Estimated by a model fitted to DFT

| formula | theory | remark | work of separation [J/m²] |
|---|---|---|---|
| orthorhombic Zr3AlN(001) on a PuBr3-type DyCl3(010) substrate | surrogate r2SCAN+rVV10 | this method failed a lab check: work of separation | 1.4 |